formula  method  volumetric mass density [g cm⁻³]
amorphous S65Ti25Sc10 oxynitride with 5% N  an ML model of a learned potential  3.20
amorphous GeSb (atomic ratio Ge:Sb = 50:50)  an ML model of a learned potential  5.38
amorphous Si63Al37 oxide  an ML model of a learned potential  2.36
amorphous Ge–Si–Te–S (26 at.% Ge, 17 at.% Si, 18 at.% Te and 39 at.% S)  an ML model of a learned potential  3.22
amorphous SiLaAlOx (Si:La:Al = 61:19:20)  an ML model of a learned potential  3.15
amorphous Si-Al-O-N (cation ratio Si:Al = 68:32, N/(N+O) = 0.27)  an ML model of a learned potential  2.64
amorphous Si84Sc12Mg3Y1 oxynitride with 37% N  an ML model of a learned potential  2.77
amorphous AlSiTaOx (Al:Si:Ta = 52:39:9)  an ML model of a learned potential  3.06
amorphous Ge–Sb–Te (11 at.% Ge, 7 at.% Sb and 82 at.% Te)  an ML model of a learned potential  5.68
amorphous SiTaYOx (Si:Ta:Y = 60:27:13)  an ML model of a learned potential  3.96
amorphous Ge–As–Sb–Te–S (13 at.% Ge, 24 at.% As, 18 at.% Sb, 17 at.% Te and 28 at.% S)  an ML model of a learned potential  4.54
amorphous Y-Si-Sr-Ti-O-N (cation ratio Y:Si:Sr:Ti = 39:36:22:3, N/(N+O) = 0.16)  an ML model of a learned potential  4.15
amorphous LaSiOx (La:Si = 71:29)  an ML model of a learned potential  5.35
amorphous Y-Si-O-N (cation ratio Y:Si = 54:46, N/(N+O) = 0.05)  an ML model of a learned potential  4.04
amorphous Ge–Si–Te–Se (25 at.% Ge, 20 at.% Si, 24 at.% Te and 31 at.% Se)  an ML model of a learned potential  4.20
amorphous Ge-Al-Y-O-N (cation ratio Ge:Al:Y = 49:38:13, N/(N+O) = 0.18)  an ML model of a learned potential  3.82
amorphous gallium tantalum oxide (Ta/(Ga+Ta) = 0.21)  an ML model of a learned potential  5.06
amorphous Ge–Te–S (50 at.% Ge, 35 at.% Te and 15 at.% S)  an ML model of a learned potential  4.93
amorphous Ga–Si–S (26 at.% Ga, 4 at.% Si and 70 at.% S)  an ML model of a learned potential  2.66
amorphous Al45Si34La21 oxide  an ML model of a learned potential  3.51
amorphous AlSiYOx (Al:Si:Y = 40:32:28)  an ML model of a learned potential  3.40
amorphous Ge53As15Se21Te11  an ML model of a learned potential  4.89
amorphous Si–As–Sb (64 at.% Si, 31 at.% As and 5 at.% Sb)  an ML model of a learned potential  3.90
amorphous ScSiTiOx (Sc:Si:Ti = 56:29:15)  an ML model of a learned potential  3.38
amorphous Si28Sb26Ga31Te15  an ML model of a learned potential  4.92
amorphous Ga–Ge–Te–Se (13 at.% Ga, 5 at.% Ge, 42 at.% Te and 40 at.% Se)  an ML model of a learned potential  5.00
amorphous Ga–Ge–S (9 at.% Ga, 19 at.% Ge and 72 at.% S)  an ML model of a learned potential  2.50
amorphous SiSrTiOx (Si:Sr:Ti = 63:30:7)  an ML model of a learned potential  3.05
amorphous Te15Ga7Se78  an ML model of a learned potential  4.52
amorphous Si–As–Se–S (8 at.% Si, 37 at.% As, 41 at.% Se and 14 at.% S)  an ML model of a learned potential  3.67
amorphous Si-Sr-O-N (cation ratio Si:Sr = 67:33, N/(N+O) = 0.05)  an ML model of a learned potential  3.12
amorphous LaMgOx (La:Mg = 59:41)  an ML model of a learned potential  5.15